Estimated by a model fitted to DFT

At the ML-estimated r²SCAN+rVV10 level, a Pt(110)/ZnSe(100) stack (remark: this method failed a lab check: work of separation) shows a work of separation W<sub>sep</sub> of 1.94 J/m2.
At the ML-estimated r²SCAN+rVV10 level, Ni<sub>2</sub>Si(100) with a Fe(110) overlayer (remark: this method has passed no lab check, and failed one on pairs that react) shows a work of separation W<sub>sep</sub> of 4.31 J/m2.
At the ML-estimated r²SCAN+rVV10 level, a Zr<sub>3</sub>Te(110)/ScRh<sub>3</sub>(110) stack shows a work of separation W<sub>sep</sub> of 5.53 J/m2.
According to ML-estimated r²SCAN+rVV10, a PtAl(110)/cubic HfO<sub>2</sub>(110) stack (remark: this method failed a lab check: work of separation) has a work of separation W<sub>sep</sub> of 2.46 J/m2.
At the ML-estimated r²SCAN+rVV10 level, a ScAl<sub>3</sub>(111)/Ti<sub>3</sub>AlC(111) stack shows a work of separation W<sub>sep</sub> of 3.94 J/m2.
According to ML-estimated r²SCAN+rVV10, Fm-3m SrSe(100) on P42/mnm NiF2(100) has a work of separation W<sub>sep</sub> of 0.53 J/m2.
According to ML-estimated r²SCAN+rVV10, a CrO<sub>2</sub>(110)/TiIr<sub>3</sub>(100) stack has a work of separation W<sub>sep</sub> of 3.09 J/m2.
According to ML-estimated r²SCAN+rVV10, a Mo<sub>3</sub>Ge(110)/SiO<sub>2</sub>(110) [I-42d] stack (remark: this method failed a lab check: work of separation) has a work of separation W<sub>sep</sub> of 2.27 J/m2.
According to ML-estimated r²SCAN+rVV10, a CuGaS<sub>2</sub>(110)/OsSb<sub>2</sub>(110) stack has a work of separation W<sub>sep</sub> of 0.68 J/m2.
At the ML-estimated r²SCAN+rVV10 level, a TaRu(110)/WN(10-12) stack shows a work of separation W<sub>sep</sub> of 4.99 J/m2.
According to ML-estimated r²SCAN+rVV10, I4/mmm TiH2(101) on Fm-3m SrF2(111) (remark: this method failed a lab check: work of separation) has a work of separation W<sub>sep</sub> of 0.35 J/m2.
According to ML-estimated r²SCAN+rVV10, a TiB<sub>2</sub>(10-12)/RuO<sub>2</sub>(101) stack has a work of separation W<sub>sep</sub> of 4.58 J/m2.
At the ML-estimated r²SCAN+rVV10 level, a RbAgO(110)/KSmS<sub>2</sub>(0001) stack shows a work of separation W<sub>sep</sub> of 0.36 J/m2.
According to ML-estimated r²SCAN+rVV10, I4/mmm In(101) on F-43m InAs(111)A (remark: this method failed a lab check: work of separation) has a work of separation W<sub>sep</sub> of 1.03 J/m2.
According to ML-estimated r²SCAN+rVV10, a VNi<sub>3</sub>(001)/CdAs<sub>2</sub>O<sub>6</sub>(10-12) stack (remark: this method failed a lab check: work of separation) has a work of separation W<sub>sep</sub> of 3.38 J/m2.
At the ML-estimated r²SCAN+rVV10 level, a Pd(110)/CuAlTe<sub>2</sub>(110) stack (remark: this method failed a lab check: work of separation) shows a work of separation W<sub>sep</sub> of 2.44 J/m2.
According to ML-estimated r²SCAN+rVV10, P4/mmm FePt(101) on Pnnm Pd2B(010) has a work of separation W<sub>sep</sub> of 3.22 J/m2.
At the ML-estimated r²SCAN+rVV10 level, P-6m2 TaN(11-20) on Im-3m Mo(100) shows a work of separation W<sub>sep</sub> of 4.38 J/m2.
At the ML-estimated r²SCAN+rVV10 level, a Hf<sub>5</sub>Ge<sub>3</sub>(10-10)/Ta<sub>2</sub>B(101) stack shows a work of separation W<sub>sep</sub> of 5.19 J/m2.
According to ML-estimated r²SCAN+rVV10, a V<sub>3</sub>B<sub>4</sub>(110)/Ba<sub>2</sub>PdF<sub>6</sub>(100) stack (remark: this method failed a lab check: work of separation) has a work of separation W<sub>sep</sub> of 1.54 J/m2.
At the ML-estimated r²SCAN+rVV10 level, a CoSn<sub>2</sub>(110)/CaAl<sub>4</sub>O<sub>7</sub>(100) stack (remark: this method failed a lab check: work of separation) shows a work of separation W<sub>sep</sub> of 0.68 J/m2.
At the ML-estimated r²SCAN+rVV10 level, a Nb(100)/Ru<sub>4</sub>Si<sub>3</sub>(001) stack shows a work of separation W<sub>sep</sub> of 4.59 J/m2.
At the ML-estimated r²SCAN+rVV10 level, a CuInS<sub>2</sub>(110)/ScF<sub>3</sub>(110) stack shows a work of separation W<sub>sep</sub> of 0.94 J/m2.
At the ML-estimated r²SCAN+rVV10 level, a tetragonal GeO<sub>2</sub>(110)/SnTe(110) stack shows a work of separation W<sub>sep</sub> of 0.71 J/m2.
At the ML-estimated r²SCAN+rVV10 level, an AcH<sub>2</sub>(111)/Ni<sub>3</sub>Sn<sub>4</sub>(100) stack shows a work of separation W<sub>sep</sub> of 1.97 J/m2.
According to ML-estimated r²SCAN+rVV10, a Ta<sub>4</sub>N<sub>5</sub>(100)/NbGe<sub>2</sub>(10-11) stack has a work of separation W<sub>sep</sub> of 2.19 J/m2.
According to ML-estimated r²SCAN+rVV10, an Ir<sub>3</sub>Ge<sub>7</sub>(110)/BaSnO<sub>3</sub>(100) stack (remark: this method failed a lab check: work of separation) has a work of separation W<sub>sep</sub> of 1.43 J/m2.
According to ML-estimated r²SCAN+rVV10, a CuAl<sub>2</sub>(110)/BaZrO<sub>3</sub>(100) stack (remark: this method failed a lab check: work of separation) has a work of separation W<sub>sep</sub> of 1.39 J/m2.
At the ML-estimated r²SCAN+rVV10 level, Ni<sub>2</sub>B(112) with a CoAl(110) overlayer (remark: this method has passed no lab check, and failed one on pairs that react) shows a work of separation W<sub>sep</sub> of 3.97 J/m2.
At the ML-estimated r²SCAN+rVV10 level, a Sc<sub>2</sub>Te<sub>3</sub>(001)/NaTmS<sub>2</sub>(10-14) stack shows a work of separation W<sub>sep</sub> of 0.54 J/m2.
At the ML-estimated r²SCAN+rVV10 level, a WTe<sub>2</sub>(001)/NbSi<sub>2</sub>(10-10) stack shows a work of separation W<sub>sep</sub> of 1.28 J/m2.
According to ML-estimated r²SCAN+rVV10, a Cu(100)/Cu<sub>2</sub>HgSiS<sub>4</sub>(010) stack (remark: this method failed a lab check: work of separation) has a work of separation W<sub>sep</sub> of 1.2 J/m2.